Neural-network predictions.

We ran ML-r²SCAN+rVV10 on PbBaTeO6 (2-1-12) (space group P312, #149) and found that its ionization energy is 6.52 eV.

When CuSi2P3 (130) (space group Cmc21, #36) is calculated with ML-r2SCAN, the ionization energy is 5.21 eV.

When V2K3Fr9Se6O20 (100) (space group P-1, #2) is calculated with ML-r2SCAN, the ionization energy is 3.29 eV.

We ran ML-r2SCAN on In2Mg2O5 (100) (space group Pbam, #55) and found that its ionization energy is 6.01 eV.

When the (201) surface of RbLi(VO3)2 (space group P-421m) is calculated with ML-r2SCAN, the ionization energy is 6.67 eV.

We ran ML-r2SCAN on Li3GeBO5 (110) (space group Pna21, #33) and found that its ionization energy is 5.93 eV.

When the (10-1) surface of YAlGeO5 (space group C2/c) is calculated with ML-r²SCAN+D4, the ionization energy is 7.02 eV.

When AsBrF2 (011) (space group Ama2, #40) is calculated with ML-r2SCAN, the ionization energy is 7.66 eV.

We ran ML-r²SCAN+rVV10 on ordered Mg0.5Zn0.5GeAs1.5P0.5 (10-1) (space group P1, #1) and found that its ionization energy is 5.25 eV.

When WB2O6 (100) (space group Pnma, #62) is calculated with ML-r2SCAN, the ionization energy is 8.71 eV.

When SrSe (100) (space group Fm-3m, #225) is calculated with ML-r²SCAN+rVV10, the ionization energy is 4.76 eV.

When the (101) surface of CsSrI3 (space group Pnma) is calculated with ML-r²SCAN+rVV10, the ionization energy is 6.01 eV.

When InBiCaCl6 (10-12) (space group P-31c, #163) is calculated with ML-r²SCAN+rVV10, the ionization energy is 6.43 eV.

We ran ML-r²SCAN+rVV10 on LiCsTeO4 (110) (space group F-43m, #216) and found that its ionization energy is 6.80 eV.

We ran ML-r2SCAN on FeSbO4 (110) (space group P-421m, #113) and found that its ionization energy is 7.33 eV.

When the (001) surface of RbLiO (space group Pnma) is calculated with ML-r2SCAN, the ionization energy is 1.92 eV.